Estimated by a model fitted to DFT

When a vacancy of Ga next to interstitial N in beta-Ga2O3 (C2/m) is calculated with ML-hybrid DFT (HSE06) (remark: shallow levels aren't counted), the E_c − ε(+/0) is 2.6 eV.